a Si$_{0.4375}$Ge$_{0.5625}$/Si$_{0.5625}$Ge$_{0.4375}$ heterostructure, (001) orientation, at the in-plane lattice constant of Si$_{0.4375}$Ge$_{0.5625}$ was studied in ML-HSE06+SOC (remark: this method failed a lab check), where its electron barrier from the first layer into the second equals -0.12 eV.
Within ML-HSE06+SOC, In0.125Al0.3125Ga0.5625Sb/In0.0625Al0.9375As0.0625Sb0.9375 on InP(001) (remark: this method failed a lab check) is found to have an electron barrier from the first layer into the second of -0.07 eV.
an In$_{0.1875}$Ga$_{0.8125}$N/GaN heterostructure, (10$\bar{1}$0) orientation, at the in-plane lattice constant of InN was studied in ML-HSE06+SOC (remark: this method failed a lab check), where its electron barrier from the first layer into the second equals 0.23 eV.
an In$_{0.6875}$Al$_{0.25}$Ga$_{0.0625}$As/In$_{0.8125}$Al$_{0.1875}$As$_{0.3125}$P$_{0.6875}$ heterostructure, (001) orientation, at the in-plane lattice constant of InP was studied in ML-HSE06+SOC (remark: this method failed a lab check), where its electron barrier from the first layer into the second equals 0.22 eV.
Within ML-HSE06+SOC, a MgS/GaAs$_{0.8125}$Sb$_{0.1875}$ heterostructure, (001) orientation, at the in-plane lattice constant of InAs$_{0.5625}$P$_{0.4375}$ (remark: this method failed a lab check) is found to have an electron barrier from the first layer into the second of -0.94 eV.
an Al$_{0.25}$Ga$_{0.75}$P/GaAs$_{0.9375}$P$_{0.0625}$ heterostructure, (110) orientation, at the in-plane lattice constant of Al$_{0.625}$Ga$_{0.375}$P was studied in ML-HSE06+SOC (remark: this method failed a lab check), where its electron barrier from the first layer into the second equals -0.07 eV.
a GaAs$_{0.3125}$Sb$_{0.6875}$/ZnTe heterostructure, (001) orientation, at the in-plane lattice constant of In$_{0.4375}$Al$_{0.5625}$As was studied in ML-HSE06+SOC (remark: this method failed a lab check), where its electron barrier from the first layer into the second equals 0.70 eV.
Within ML-HSE06+SOC, GaP0.1875Sb0.8125/Al0.625Ga0.375As0.0625P0.9375 on GaAs(110) (remark: this method failed a lab check) is found to have an electron barrier from the first layer into the second of 0.12 eV.
Within ML-HSE06+SOC, an In$_{0.125}$Ga$_{0.875}$As$_{0.5}$Sb$_{0.5}$/Al$_{0.6875}$Ga$_{0.3125}$As$_{0.3125}$Sb$_{0.6875}$ heterostructure, (001) orientation, at the in-plane lattice constant of In$_{0.25}$Al$_{0.75}$As (remark: this method failed a lab check) is found to have an electron barrier from the first layer into the second of 0.29 eV.
CdSe/Hg0.25Cd0.3125Mg0.4375Se on ZnTe(001) was studied in ML-HSE06+SOC (remark: this method failed a lab check), where its electron barrier from the first layer into the second equals 0.15 eV.
Within ML-HSE06+SOC, an AlAs$_{0.4375}$P$_{0.5625}$/AlAs$_{0.125}$P$_{0.875}$ heterostructure, (001) orientation, at the in-plane lattice constant of GaP (remark: this method failed a lab check) is found to have an electron barrier from the first layer into the second of -0.04 eV.
a GaAs$_{0.3125}$Sb$_{0.6875}$/GaSb heterostructure, (001) orientation, at the in-plane lattice constant of In$_{0.375}$Al$_{0.625}$As was studied in ML-HSE06+SOC (remark: this method failed a lab check), where its electron barrier from the first layer into the second equals 0.20 eV.
In0.9375Ga0.0625As/Zn0.25Mg0.75Se0.0625Te0.9375 on InP(001) was studied in ML-HSE06+SOC (remark: this method failed a lab check), where its electron barrier from the first layer into the second equals 1.44 eV.
an Al$_{0.5}$Ga$_{0.5}$As$_{0.875}$Sb$_{0.125}$/In$_{0.4375}$Ga$_{0.5625}$As heterostructure, (110) orientation, at the in-plane lattice constant of In$_{0.25}$Ga$_{0.75}$As was studied in ML-HSE06+SOC (remark: this method failed a lab check), where its electron barrier from the first layer into the second equals -0.65 eV.
Within ML-HSE06+SOC, In0.1875Al0.625Ga0.1875As/Al0.125Ga0.875As on GaAs(001) (remark: this method failed a lab check) is found to have an electron barrier from the first layer into the second of -0.18 eV.
Within ML-HSE06+SOC, a GaAs/In$_{0.125}$Al$_{0.25}$Ga$_{0.625}$As heterostructure, (001) orientation, at the in-plane lattice constant of GaAs (remark: this method failed a lab check) is found to have an electron barrier from the first layer into the second of 0.09 eV.